Estimates, from a fitted model

# ML-estimated room-temperature thermal conductivity [W/(m K)]; ML-estimated highest optical mode frequency [cm-1]
CsLuO2 (R-3m), 2.3, 493
Zn3N1.75As0.25 (Ia-3), 4.6, 564
Ba0.8Sr0.2F2, 3.1, 304
ordered Sr1.5Ba0.5CuWO6, 2.2, 856
Ca1.008Mg0.984Fe0.005Mn0.0016Cr0.0014C2O6, 5.8, 1476
Ag2Sc2B2O7, 2.7, 1322
BeCd4Te5, 1.8, 424
Ge2Rh, 15, 270